Surrogate-model predictions

monoclinic HfO2, nearest-neighbor pair of a Co atom at an interstitial site and Lu in place of one Hf atom by estimated HSE06 => binding energy of the complex formed via Lu_Hf(-1) + Co_i(-1) → Lu_Hf–Co_i(-2) 0.02 eV
diamond-cubic Ge (space group Fd-3m), nearest-neighbor pair of tellurium on the germanium site and bismuth in place of one germanium atom by estimated HSE06 => binding energy (Fermi level at the valence band's top) -0.69 eV
wurtzite ZnO, 1NN complex of substitutional Al on the Zn site with a single Re atom replacing Zn by ML-estimated HSE06 => binding energy associated with Al_Zn(+1) + Re_Zn(+1) → Al_Zn–Re_Zn(+2) -0.5 eV
rutile TiO2 (space group P42/mnm), Si substituting for O with B occupying one Ti site as its nearest neighbour by ML-estimated HSE06 (remark: shallow levels aren't counted) => transition level above valence band (-1/-2) 2.98 eV
monoclinic ZrO2, Mo(Zr) diffusing via V(Zr) carrying total charge -2 by estimated HSE06 => long-range migration barrier 3.13 eV
alpha-quartz SiO2 (space group P3221), Sr_Si-K_i pair by estimated HSE06 => binding energy (positive if they attract) (between neutral defects) 7.12 eV
silicon, H interstitial and O substituting for Si side by side by estimated HSE06 => binding energy, neutral complex from neutral partners 2.25 eV
InGaZnO4 (space group P2/m), nearest-neighbor pair of Y replacing an In atom and a Si_Zn substitution, an ordered alloy by estimated HSE06 => binding energy when E_F lies at mid-gap 0.1 eV
SiGe, Au_i with charge 0, ordered zinc-blende by surrogate r2SCAN => hopping barrier for long-range diffusion 0.56 eV
garnet Y3Al5O12, vanadium interstitial migration, q = +2 by surrogate r²SCAN => migration barrier 1.14 eV
4H-SiC, interstitial Mn atom with charge +3 by ML-predicted r2SCAN => migration energy 2.88 eV
zinc-blende CdTe, Ga on Cd's site next to Si on Cd's site by surrogate HSE06 (remark: shallow levels aren't counted) => position of the +3/+1 level above the VBM 1.04 eV
TaN (space group P-6m2), Lu migration by the vacancy mechanism, WC-type, on N's site, paired with a vacancy of N by ML-estimated r2SCAN => energy barrier for diffusion (excluding formation) 4.92 eV
bixbyite In2O3, S on the O site paired with a Ti_In substitution by estimated HSE06 (remark: shallow levels aren't counted) => +7/+5 charge-state transition energy above the VBM 0.53 eV
sphalerite ZnSe, P at a Se site beside Cl substituting for Se by ML-estimated HSE06 => binding energy (positive if they attract) (Cl_Se(+1) + P_Se(-1) → Cl_Se–P_Se(0)) 0.48 eV
Nb, diffusion of niobium-site vanadium via niobium vacancies by ML-r2SCAN => migration barrier 1.07 eV
orthorhombic Si2N2O, nearest-neighbour pair of I occupying one O site and a single As atom replacing N by ML-HSE06 => binding energy with pair and constituents neutral 0.49 eV
cubic InP (space group F-43m), Cl substituting for P paired with substitutional Cl on the P sublattice by ML-HSE06 (remark: shallow levels aren't counted) => energy of the +2/+1 transition above the valence band top 1.16 eV
ZrSiO4 (space group I41/amd), chlorine interstitial next to a Si_i interstitial by surrogate HSE06 => binding energy associated with Cl_i(-1) + Si_i(0) → Cl_i–Si_i(-1) 1.14 eV
θ-Al2O3, C in place of one O atom paired with a vacancy on the O site by ML-HSE06 (remark: shallow levels aren't counted) => transition level above valence band (+5/+4) 0.73 eV
rutile SnO2 (space group P42/mnm), Ga at a site normally held by Sn in the first coordination shell of one Te atom in place of a host O atom by surrogate HSE06 => binding energy (positive if they attract) (Fermi level at mid-gap) 1.4 eV
HfZrO4 (space group Pc), Cu occupying one Zr site directly beside Ti on the Hf sublattice, an ordered alloy by ML-estimated HSE06 => binding energy (positive if they attract) (Cu_Zr(-3) + Ti_Hf(-1) → Cu_Zr–Ti_Hf(-4)) -0.17 eV
β-Si3N4 (space group P63/m), Y substituting for Si paired with an extra N atom between lattice sites at nearest-neighbour distance by ML-estimated HSE06 (remark: shallow levels aren't counted) => transition level below conduction band (+1/0) 4.84 eV
zinc-blende AlAs, N_As substitutional defect in the first coordination shell of a vacant Al site by surrogate HSE06 => binding energy (positive if they attract) (N_As(0) + v_Al(0) → N_As–v_Al(0)) 0.16 eV
β-Ga2O3, C_O-W_Ga complex by ML-predicted HSE06 (remark: shallow levels aren't counted) => ε(+3/+2) above the valence band maximum 1.71 eV
bulk 2H-WSe2, one S atom in place of a host Se atom next to a single Fe interstitial by ML-HSE06 => complex binding energy for total charge +1 0.02 eV
zinc-blende GaP (space group F-43m), Sn_Ga-Zr_Ga complex by surrogate HSE06 (remark: shallow levels aren't counted) => distance of the +1/0 level below the conduction band 0.48 eV
2H-MoS2 (space group P63/mmc), Ta_Mo-Na_i complex by ML-estimated HSE06 => energy released by the reaction Ta_Mo(-1) + Na_i(+1) → Ta_Mo–Na_i(0) 0.38 eV
HfSiO4, Ru(i) with charge +3, zircon-type by ML-predicted HSE06 => migration barrier 1.45 eV
cuprite Cu2O, P on O's site next to interstitial H by estimated HSE06 (remark: shallow levels aren't counted) => thermodynamic 0/-1 level above the valence band 1.96 eV
CuAu-type InGaAs2, Ge on In's site next to a vacancy of As, an ordered alloy by ML-estimated HSE06 => complex binding energy with E_F at mid-gap -0.33 eV
wurtzite AlN, S in place of one N atom next to a Ta atom occupying an Al site by ML-predicted HSE06 => binding energy (positive if they attract) (S_N(+1) + Ta_Al(+2) → S_N–Ta_Al(+3)) -1.29 eV